Surrogate-model predictions

4H-silicon carbide, vacancy-mediated Hf diffusion on the C sublattice, q=0 / ML-DFT (r2SCAN) / migration barrier 5.04 eV